Estimates, from a fitted model

# ML-estimated band gap E_g [electronvolts]
Al0.16Cd0.84Sb0.1Te0.9 is 1.46
Ca(BiO3)2 is 2.48
CsDyCdS3 is 3.20
Ti0.9V0.1O2 is 2.80
KAuSe3Br16 is 1.95
Ba2SeO is 3.21
Ga1.65Cu0.07Se2.93 is 1.98
Se0.95S0.05 is 1.91
Ba1.98Tl0.02SmInSe5 is 2.25
K1.98Rb0.02PtC4I2N4 is 3.24
RbBi3Se4S is 0.58
Sm(ZnS)3 is 1.98
CsCeBaSe3 (Cmcm, no. 63) is 2.45
Ag2WS4 (silver tetrathiotungstate) (I-42m, no. 121) is 2.09
Cs3Bi1.6Sb0.4Cl9 is 2.95
Li0.36Zn0.64Ge1.5Ga0.5N3 is 3.25
Tl6SeCl4 is 2.10
Cs3Er1.89Sb0.11Br9 is 4.32
InSi0.99Ge0.01Se3 is 1.78
Mn0.3Ba0.7S is 2.59
PIrS is 1.75
Sr3Zr3SnSe2S9 is 1.72
BiGeTe3 is 0.15
GdKSe2 is 3.10
Ce8As2S15 (I41cd, no. 110) is 2.14
Ag0.2Li0.8In5O8 is 3.47
Cd0.85Cu0.15BiClO2 is 2.46
GdAg3S3 is 1.76
Yb2EuAsRu2O11 is 1.88
Ag2MgGeS4 is 2.73
Ag2KAs is 0.85
SmFe2O5 is 1.57